Machine-learning estimates, not calculations

1. PtGe$_{2}$(010)/Pt(111) stack: ML-predicted r²SCAN+rVV10 ideal work of separation (W$_{sep}$) 3.3 J m-2
2. MgAg(110)/TiW(110) [bcc (110)] stack: ML-predicted r²SCAN+rVV10 ideal work of separation (W$_{sep}$) 3.2 J m-2
3. ThSe(100)/TiSi$_{2}$(111) [Fddd] stack: ML-predicted r²SCAN+rVV10 ideal work of separation (W$_{sep}$) 1.9 J m-2
4. CdAs$_{2}$O$_{6}$(10$\bar{1}$0)/MgO(100) stack: ML-predicted r²SCAN+rVV10 ideal work of separation (W$_{sep}$) 0.9 J m-2
5. TaN(10$\bar{1}$1) [P$\bar{6}$2m]/Co$_{2}$MnSi(110) stack: ML-predicted r²SCAN+rVV10 ideal work of separation (W$_{sep}$) 3 J m-2
6. I41/amd Mo2N(001) on F-43m ScNiSb(100): ML-predicted r²SCAN+rVV10 (remark: this method failed a lab check: work of separation) ideal work of separation (W$_{sep}$) 2.7 J m-2
7. ZnGeAs$_{2}$(110)/KBr(110) stack: ML-predicted r²SCAN+rVV10 ideal work of separation (W$_{sep}$) 0.3 J m-2
8. Pm-3n Nb3Au(100) on Pm-3m YMg(110): ML-predicted r²SCAN+rVV10 ideal work of separation (W$_{sep}$) 2.9 J m-2